- YAl7C8 [Cm], V(Al) center: ML-r2SCAN with HSE06 band edges (remark: further charges may be stable) E(0/+1) - E_VBM 0.6 eV
- Mg2Mo3S8 [P63mc], Mo(Mg) center: ML-HSE06 (remark: further charges may be stable) E(0/+1) - E_VBM 1.2 eV
- Ga4O5 [C2/c], interstitial Ga: ML-r2SCAN with HSE06 band edges (remark: further charges may be stable) E(0/+1) - E_VBM 3.3 eV
- MgGa2O4 [Fd-3m], interstitial O: ML-HSE06 (remark: further charges may be stable) E(0/+1) - E_VBM 1.3 eV
- AgCu2AsS4 [I-42m], Te on As's site: ML-HSE06 (remark: further charges may be stable) E(0/+1) - E_VBM 0.7 eV
- hafnium oxide (HfO2) [P21/c], H(O) center: ML-r2SCAN with HSE06 band edges (remark: further charges may be stable) E(0/+1) - E_VBM 5.1 eV
- silicon (Si) [Fd-3m], H(i) center: ML-r2SCAN with HSE06 band edges (remark: further charges may be stable) E(0/+1) - E_VBM 0.8 eV
- BaW2TeO9 [P21], interstitial Li: ML-r2SCAN with HSE06 band edges (remark: further charges may be stable) E(0/+1) - E_VBM 3.7 eV
- ordered InAs0.25P0.75 [P-43m], Te(P) center: ML-r2SCAN+rVV10 with HSE06 band edges (remark: further charges may be stable) E(0/+1) - E_VBM 1.1 eV
- K8ZnFe3O8 [Pbcn], F on O's site: ML-HSE06 (remark: further charges may be stable) E(0/+1) - E_VBM 2.4 eV
- Pb3ZrTi2O9 [Cm], V on Ti's site: ML-HSE06 (remark: further charges may be stable) E(0/+1) - E_VBM 1.4 eV
- CaAl4Te7 [Pmn21], Te on Al's site: ML-HSE06 (remark: further charges may be stable) E(0/+1) - E_VBM 0.9 eV
- V2Te2O9 [P21/c], Ta(V) center: ML-DD-RSH-CAM (remark: further charges may be stable) E(0/+1) - E_VBM 0.9 eV
- Y3CuGeSe7 [P63], Sb(Ge) center: ML-HSE06 (remark: further charges may be stable) E(0/+1) - E_VBM 1.2 eV
- ordered MgSiAs1.5P0.5 [Fddd], Al(Mg) center: ML-r2SCAN with HSE06 band edges (remark: further charges may be stable) E(0/+1) - E_VBM 1.6 eV
- CsPbF5 [Imma], V(Pb) center: ML-DD-RSH-CAM (remark: further charges may be stable) E(0/+1) - E_VBM 4.0 eV